The numbers that follow are not calculations or measurements: all are machine-learned estimates of what the specified method would give. Some random noise has been added.

The value we adopt for the ML-r²SCAN interface segregation energy (referenced to the dopant inside the semiconductor, negative if the best interface site attracts it) of a single H interstitial sitting between the Nb$_2$Se$_3$ (relaxed from COD 2107255) film and the Si(110) surface (remark: an idealized interface) is -1.28 eV.
With ML-r²SCAN, the interface segregation energy (lowest-energy interface site minus semiconductor bulk site) for the F_i defect at the junction of YGe and SiGe(110) (remark: an idealized interface) is -2.81 eV.
ML-r²SCAN | a single vanadium interstitial at the buried interface of TiNi$_2$Ga-covered Ge(110) (remark: an idealized interface) | segregation energy (minimum dopant energy over interface sites minus its energy within the semiconductor) | -2.80 eV
Based on ML-HSE06, the Eb (neutral defects, energy released on pairing) for O on Ge's site next to interstitial C in diamond-cubic Ge (Fd-3m) is estimated at 2.9 eV.
System: the Ir(001)/YVO$_4$(100) (zircon type) boundary decorated with Ti at a dose of 7.9e14 cm^-2 (remark: this method failed a lab check: a work of adhesion's change between two substrates); functional: ML-r2SCAN+rVV10; work of separation after relaxation: 1.58 J/m².
For reference, the ML-HSE06 interstitial trapping energy for the defect in Si made by adding the Zr interstitial to a vacancy whose nearest neighbours include three Se (remark: all defects neutral) is about 2.27 eV.
Q: What is the ML-r²SCAN segregation energy for a single N interstitial at an interface site in the Y (hcp)/Si(111) stack (remark: an idealized interface)? A: -3.20 eV.
For an interstitial Ta atom at the plane of contact between Nb and Si(110) (remark: an idealized interface), the interfacial dopant segregation energy at the ML-r²SCAN level of theory is about -2.4 eV.
For Ta-terminated TaB$_2$(0001) (aluminium diboride type) coated with Sn(100), with 1.3e15 atoms/cm² of C at the boundary (remark: this method has passed no lab check, and failed one on pairs that react), we find the ML-r2SCAN+rVV10 relaxed separation work (lower of the values for leaving the impurity on the film or on the substrate) to be 1.14 J/m².
The table lists the ML-HSE06 binding energy (positive if they attract) (between neutral defects) for a Pdᵢ-V_W pair in 2H-WSe₂ (P6₃/mmc, #194) as 2.9 eV.
The ML-r2SCAN+rVV10 number for the film-substrate work of separation (including relaxation, with the impurity remaining on the surface where it is more stable) of a layer of Nb(110) on a substrate of GaN(10$\bar{1}$0) (wurtzite type) with 2.3e14 atoms/cm² of Cl sandwiched between them (remark: this method failed its lab check) is 1.5 J/m².
